Output of a DFT surrogate

crystal & method & remark & work of adhesion (at most twice the metal's surface energy) [J/m²] \\
\hline
Y(0001)/baddeleyite-structured ZrO2(−111) interface & ML-r2SCAN+rVV10 & this method failed a lab check & 2.11 \\
Cu3Au(111) on YB2(10−11) (aluminium diboride structure) & ML-r2SCAN+rVV10 & this method failed a lab check & 2.69 \\
Sn(100)/LaPO4(001) interface & ML-r2SCAN+rVV10 & this method failed a lab check & 0.456 \\
Mo(110)/CoSi2(111) interface & ML-r2SCAN+rVV10 & this method failed a lab check & 4.54 \\
Ni(111) on Ta2O5(110) (B-type pentoxide structure) & ML-r2SCAN+rVV10 & this method failed a lab check & 1.39 \\
Ir(111) on TiC(001) (rock salt structure) & ML-r2SCAN+rVV10 & this method failed a lab check & 3.52 \\
Ag(001)/La2SiO5(−101) interface & ML-r2SCAN+rVV10 & this method failed a lab check & 0.73 \\
Pt(111) on RhSi(001) (FeSi structure) & ML-r2SCAN+rVV10 & this method failed a lab check & 3.84 \\
Pb(001)/C-terminated WC(0001) interface & ML-r2SCAN+rVV10 & this method failed a lab check & 0.93 \\
Tl(0001)/Zr-terminated SrZrO3(010) interface & ML-r2SCAN+rVV10 & this method failed a lab check & 0.63 \\
NiAl(110)/ZnF2(110) interface & ML-r2SCAN+rVV10 & this method failed a lab check & 0.74 \\
NiAl(110)/SnO2(110) interface & ML-r2SCAN+rVV10 & this method failed a lab check & 1.78 \\